Approximate values: calculated results with some random noise added.

Density functional theory with approximate HSE06 puts the association energy (> 0 is attractive) for F_O⁺¹ + Sn_Ga⁺¹ -> (F_O–Sn_Ga)⁺² for a substitutional Sn impurity at the Ga site neighboring a substitutional F impurity at the O site (SnGa–FO) in β-Ga₂O₃ (C2/m, monoclinic) at -1.0 eV.
Turning to the interface between crystalline Sc and a-Al₂O₃ (remark: a learned potential made the glass), the approximate r²SCAN unrelaxed work of separation amounts to 4.42 J/m^2.
Question: For Cu₆Sn₅ (001) (C2/c)/ZnSiAs₂ (100) (I4̄2d) (remark: this method failed a lab check: a barrier's change between two metals on one substrate), what is the barrier height Φ_Bn in approximate r²SCAN+rVV10 with HSE06 band edges? Answer: about 0.9 eV.
We report the approximate r²SCAN with HSE06 band edges barrier height Φ_Bp for Gd₃Si₅ on a Si (001) substrate, with Sb segregation (remark: this method failed its lab check; 4f levels left out) as 0.86 eV.
With approximate HSE06, the trap level E_t − E_v (−1/−2) for substitutional In neighboring substitutional In (InGe–InGe) in Ge-I is about 0.77 eV.
